Surrogate-model predictions

compound; space group; system; theory; remark; result
cubic Sc2O3; -; 1NN complex of the Mn_i defect with the Sc-on-O substitution; ML-estimated HSE06; shallow levels aren't counted; ε(-1/-2) − E_V 5.38 eV
zinc-blende SiC; -; Cr_i-K_i complex; ML-estimated HSE06; shallow levels aren't counted; transition level above valence band (+2/+1) 1.52 eV
beta-Si3N4; P63/m; K atom occupying a Si site next to a Be_i interstitial; ML-predicted HSE06; shallow levels aren't counted; transition level for -1/-3 relative to the VBM 4.98 eV
c-Si; -; Au_Si-Cu_i pair; ML-HSE06; shallow levels aren't counted; transition level above valence band (0/-1) 0.74 eV
monoclinic Ga2O3; -; nearest-neighbour configuration of one Si atom in place of a host Ga atom and one Mo atom in place of a host Ga atom; ML-predicted HSE06; shallow levels aren't counted; ε(+2/+1) − E_V 2.81 eV
monoclinic HfO2; -; W on Hf's site next to interstitial Cr; ML-estimated HSE06; shallow levels aren't counted; ε(0/-1) referenced to the valence band edge 4.56 eV
SiGe, ordered as zinc blende (the real alloy is random); -; C_Si-Pt_Ge pair; ML-estimated HSE06; shallow levels aren't counted; -1/-2 level relative to the VBM 1.09 eV
bixbyite In2O3; -; first-neighbour pair formed by Ti at a site normally held by In and the N_O substitutional defect; ML-predicted HSE06; shallow levels aren't counted; (+3/+2) level measured from the valence band maximum 1.17 eV
cubic InP; F-43m; nearest-neighbor pair of interstitial H and W replacing an In atom; ML-estimated HSE06; shallow levels aren't counted; +2/+1 thermodynamic level (from VBM) 0.81 eV
wurtzite AlN; P63mc; O interstitial beside La on the Al site; estimated HSE06; shallow levels aren't counted; transition level above valence band (0/-2) 3.09 eV
Hf0.5Zr0.5O2 in hafnia's polar orthorhombic form, with Hf and Zr in alternate (001) planes; -; vacant Hf site next to Sr on the Hf sublattice; estimated HSE06; shallow levels aren't counted; -4/-6 ionization level above the VBM 2.5 eV
ZB GaAs; -; extra Fe atom between lattice sites and Zr occupying one Ga site on neighbouring sites; estimated HSE06; shallow levels aren't counted; ε(+2/+1) above the valence band maximum 0.4 eV
monoclinic ZrO2; -; first-neighbour pair formed by As substituting for O and Ca substituting for Zr; estimated HSE06; shallow levels aren't counted; transition level above valence band (-1/-3) 3.07 eV
θ-Al2O3; -; N-on-O substitution adjacent to an interstitial Cu atom; ML-estimated HSE06; shallow levels aren't counted; transition level above valence band (+2/+1) 1.51 eV
wurtzite ZnO; -; complex of the N-on-O substitution and one Cu atom in an interstitial position at nearest-neighbour separation; surrogate HSE06; shallow levels aren't counted; thermodynamic +1/0 level above the valence band 1.39 eV
α-quartz GeO2; P3121; C_O-Ga_Ge pair; ML-HSE06; shallow levels aren't counted; ε(+4/+3) − E_V 1.16 eV
alpha-quartz SiO2; P3221; nearest-neighbor pair of a Cu_i interstitial and phosphorus replacing a silicon atom; ML-HSE06; shallow levels aren't counted; transition level above valence band (0/-2) 7.15 eV
2H-WSe2; P63/mmc; first-neighbour pair formed by one Mg atom in place of a host W atom and a single Cl atom replacing Se; ML-HSE06; shallow levels aren't counted; +1/0 thermodynamic level (from VBM) 0.07 eV
zinc-blende CdTe; F-43m; interstitial O adjacent to Zn substituting for Cd; ML-predicted HSE06; shallow levels aren't counted; +1/0 level, VBM-referenced 0.03 eV
cubic BN; -; Sr on the B sublattice next to S at a site normally held by N; estimated HSE06; shallow levels aren't counted; ε(+1/0) − E_V 1.31 eV
litharge-type SnO; -; complex of substitutional P on the Sn sublattice and a H interstitial; ML-predicted HSE06; shallow levels aren't counted; position of the +2/0 level above the VBM 0.12 eV
fluorite CaF2; -; substitutional S on the F site paired with C occupying one Ca site at nearest-neighbour distance; surrogate HSE06; shallow levels aren't counted; location of ε(-1/-3) above the valence band edge 7.33 eV
wurtzite GaN; -; nearest-neighbour pair of Cd on the Ga sublattice and a single K interstitial; ML-HSE06; shallow levels aren't counted; thermodynamic charge transition level (+1/0) from the valence band 0.05 eV
bulk 2H-WS2; -; Te substituting for S directly beside the C-on-S substitution; estimated HSE06; shallow levels aren't counted; -1/-2 charge-state transition energy above the VBM 1.39 eV
rock-salt MgO; -; complex of B on the Mg site and a F interstitial; ML-HSE06; shallow levels aren't counted; +2/+1 thermodynamic level (from VBM) 0.35 eV
antiferrodistortive SrTiO3; -; sulfur in place of one oxygen atom paired with substitutional tin on the strontium sublattice; surrogate HSE06; shallow levels aren't counted; transition level above valence band (+6/+4) 1.2 eV
diamond; -; Ga_C-Re_C complex; estimated HSE06; shallow levels aren't counted; position of the +1/0 level above the VBM 3.53 eV
bixbyite Y2O3; -; I_O-Fe_i pair; ML-predicted HSE06; shallow levels aren't counted; thermodynamic +1/-1 level above the valence band 4.78 eV
rhombohedral LaAlO3; -; C on La's site next to Sc on Al's site; surrogate HSE06; shallow levels aren't counted; location of ε(+3/+2) above the valence band edge 0.3 eV
anatase (TiO2); -; complex of one Br atom in place of a host O atom and an interstitial F atom at nearest-neighbour separation; estimated HSE06; shallow levels aren't counted; (+2/0) level measured from the valence band maximum 1.28 eV
sinoite (Si2N2O); -; N_Si-Te_O pair; surrogate HSE06; shallow levels aren't counted; 0/-1 level, VBM-referenced 2.99 eV
zinc-blende ZnTe; -; tantalum atom occupying a zinc site beside beryllium replacing a zinc atom; surrogate HSE06; shallow levels aren't counted; transition level for 0/-1 relative to the VBM 1.92 eV